A fitted model's guesses for possibly hypothetical materials (not first-principles results)

Calculations on TlCa₂ReN₄ in No. 11 with ML-r²SCAN yield a m_e* (DOS) of 1.44 mₑ.

Calculations on Na₈Sc₆Bi₂S₇O₉ in No. 44 with ML-r²SCAN+rVV10 yield a m_e* (DOS) of 2.45 mₑ.

Calculations on K4CrPo2WO12 in I4mm with ML-r²SCAN yield a m_e* (DOS) of 4.6 mₑ.

Calculations on phosphorus trioxide (P₂O₃) in No. 2 with ML-r²SCAN+U yield a m_e* (DOS) of 2.51 mₑ.

With ML-r²SCAN+rVV10, we obtain for RbK₂InAs₂ in No. 64 a m_e* (DOS) of 0.138 mₑ.

Calculations on Sc₃SIBr₆ in No. 8 with ML-r²SCAN+U+rVV10 yield a m_e* (DOS) of 4.6 mₑ.

With ML-r²SCAN, we obtain for Ca₂MgSe₃ in No. 71 a m_e* (DOS) of 0.74 mₑ.

With ML-r²SCAN+rVV10, we obtain for Y₆PbGe₂Se₁₄ in No. 1 a m_e* (DOS) of 1.94 mₑ.

Calculations on Ag₃Cl₂F in No. 139 with ML-r²SCAN yield a m_e* (DOS) of 0.31 mₑ.

With ML-r²SCAN, we obtain for Cs₂UO₂(TeO₃)₂ in No. 14 a m_e* (DOS) of 30 mₑ.

With ML-r²SCAN+rVV10, we obtain for TlIn₂₆P₂₇ in No. 216 a m_e* (DOS) of 0.084 mₑ.

Calculations on RhSeF in P21/c with ML-r²SCAN yield a m_e* (DOS) of 2.12 mₑ.

Calculations on C22H30Cl4P8Pd in P-1 with ML-r²SCAN+rVV10 yield a m_e* (DOS) of 7.0 mₑ.

Calculations on barium molybdate (BaMoO₄) in No. 141 with ML-r²SCAN yield a m_e* (DOS) of 1.48 mₑ.

With ML-r²SCAN+rVV10, we obtain for gallium(III) sulfide (Ga₂S₃) in No. 12 a m_e* (DOS) of 0.50 mₑ.

Calculations on Au₂GeMoO₆ in No. 12 with ML-r²SCAN yield a m_e* (DOS) of 1.75 mₑ.

Calculations on Fr₂SiCl₆ in No. 25 with ML-r²SCAN+rVV10 yield a m_e* (DOS) of 0.54 mₑ.

With ML-r²SCAN, we obtain for cadmium pyrophosphate (Cd₂P₂O₇) in No. 150 a m_e* (DOS) of 0.41 mₑ.

Calculations on K₂AuAsSe₄ in No. 11 with ML-r²SCAN+rVV10 yield a m_e* (DOS) of 0.56 mₑ.

Calculations on MgBeGe₂N₄ in No. 82 with ML-r²SCAN yield a m_e* (DOS) of 0.31 mₑ.

With ML-r²SCAN+rVV10, we obtain for RbLiUS3 in Cmcm a m_e* (DOS) of 6.2 mₑ.

Calculations on Sr₃Ga₃Ge₂SbO₁₄ in No. 150 with ML-r²SCAN yield a m_e* (DOS) of 0.37 mₑ.

Calculations on Ag₈PdS₆ in No. 33 with ML-r²SCAN yield a m_e* (DOS) of 0.97 mₑ.

With ML-r²SCAN+rVV10, we obtain for Tl2GeSe2S in C2/m a m_e* (DOS) of 0.79 mₑ.